1. rhombohedral RbNdO$_{2}$ (0001) on orthorhombic Bi$_{2}$TeO$_{5}$ (100): ML-r²SCAN+rVV10 (remark: this method failed a lab check) interfacial work of separation 0.28 J m⁻²
2. orthorhombic PbCl$_{2}$ (100) on orthorhombic AlTaO$_{4}$ (010): ML-r²SCAN+rVV10 (remark: this method failed a lab check) interfacial work of separation 0.58 J m⁻²
3. monoclinic ZnSiO$_{3}$ (100) on ZrO$_{2}$ (101) [P4$_{2}$/mnm]: ML-r²SCAN+rVV10 (remark: this method failed a lab check) interfacial work of separation 1.52 J m⁻²
4. orthorhombic ZnSiN$_{2}$ (010) on orthorhombic GeAsSe (001), lattice match 2: ML-r²SCAN+rVV10 (remark: this method failed a lab check) interfacial work of separation 0.51 J m⁻²
5. rock-salt LaBi (100) on cubic RuAl (110): ML-r²SCAN+rVV10 (remark: this method failed a lab check) interfacial work of separation 2.16 J m⁻²
6. TiSi$_{2}$ (001) [Fddd] on 2H-AgAlO$_{2}$ (10$\bar{1}$0): ML-r²SCAN+rVV10 (remark: this method failed a lab check) interfacial work of separation 1.68 J m⁻²
7. P61 In2Se3(10-10) on Fd-3m ZnGa2O4(111): ML-r²SCAN+rVV10 (remark: this method failed a lab check) interfacial work of separation 1.61 J m⁻²
8. cubic LuMg (110) on orthorhombic Sr$_{2}$PdO$_{3}$ (001): ML-r²SCAN+rVV10 (remark: this method failed a lab check) interfacial work of separation 2.02 J m⁻²
9. R-3m Bi(0001) on P-4m2 Si3Ge(112) [diamond structure (110)]: ML-r²SCAN+rVV10 (remark: this method failed a lab check) interfacial work of separation 0.90 J m⁻²
10. cubic BeS (110) on SiC (111)B [F$\bar{4}$3m], lattice match 3: ML-r²SCAN+rVV10 (remark: this method failed a lab check) interfacial work of separation 1.49 J m⁻²
11. orthorhombic PtSi (011) on hexagonal BN (0001): ML-r²SCAN+rVV10 (remark: this method failed a lab check) interfacial work of separation 0.33 J m⁻²
12. cubic BaF$_{2}$ (111) on rhombohedral Bi$_{2}$Se$_{3}$ (0001): ML-r²SCAN+rVV10 (remark: this method failed a lab check) interfacial work of separation 0.24 J m⁻²